Neural-network predictions for real and hypothetical materials (not first-principles results)

According to ML-r2SCAN, Ag2VMn (P4/mmm, no. 123) has a predicted band-gap energy of 0.0 eV.
According to ML-r2SCAN, La5NiZn4 (P4/mmm, no. 123) has a predicted band-gap energy of 0.0 eV.